Properties predicted by machine learning for materials that may not exist

ML-DFT (r2SCAN) gives melt-quenched amorphous silicon scandium strontium oxynitride (Si0.56Sc0.33Sr0.11O0.863N0.575) (remark: a learned potential made the glass) a predicted gap with tail states of 3.1 eV.
ML-r²SCAN+rVV10 predicts that Au5 Fr10 S14 Te21 (P-1, triclinic) has an energy of formation of -0.5 eV per atom.
ML-r²SCAN+rVV10 predicts that Be1 Mg1 S1 Te1 (R3m, rhombohedral) has a hole mass of 0.6 m_e.
ML-r²SCAN+U gives Cu3 Fe10 Mn1 O20 Zn1 (P-4m2, tetragonal) a predicted band gap of 0.5 eV.
ML-r²SCAN+rVV10 gives C6H12N2O5S (P-1, triclinic) a mean electron mass of 8 electron masses.
ML-DFT (r2SCAN) predicts that a Mo21 Sb8 Sc8(001) slab (Cm, monoclinic) has a surface energy of 1.4 J/m².
ML-DFT (r2SCAN) predicts that BaCo2HgP (I4mm) has a plasma frequency of 2.6 eV.
ML-r²SCAN+rVV10 with HSE06 band edges gives monolayer GeS on Ga(010) (remark: this method failed a lab check) an electron barrier of 1.0 eV.
ML-r²SCAN+rVV10 with HSE06 band edges gives Pm-3m Ti3AlC(100) on P2/c YTaO4(001) (remark: this method failed a lab check) an electron barrier of 1.1 eV.
ML-DFT (r2SCAN) gives tetraphosphorus triselenide (I-4c2, tetragonal) (at 300 K) an isotopically pure lattice thermal conductivity of 1.2 W/(m K).
ML-r²SCAN+rVV10 gives S6 Sr1 Te3 (Cmc21, orthorhombic) a hole mass of 0.9 m_e.
ML-r²SCAN+rVV10 with HSE06 band edges gives P63/mmc Sr(10-11) on R-3c NaNO3(10-14) (remark: this method failed a lab check) an electron barrier of 0.5 eV.